{"compound": "HgNb₄O₁₈Sr₂Ta₂", "space_group": "P2₁", "method": "ML-DFT-r2SCAN", "ε(0)": 62.5}
{"compound": "Zn5Te4Se", "space_group": "P3m1", "method": "ML-r2SCAN and r2SCAN+rVV10", "ε(0)": 10.0}
{"compound": "Hf₂N₆RbSc₃", "space_group": "P6₃/mmc", "method": "ML-r2SCANh", "ε(0)": 31.2}
{"compound": "Bi₃O₇Sb", "space_group": "Cmcm", "method": "ML-r2SCAN and HSE06", "ε(0)": 63.2}